So the ML-estimated elastic constant c44 of cesium hexabromoselenate(IV) (Cs2SeBr6) is 7.3 gigapascals.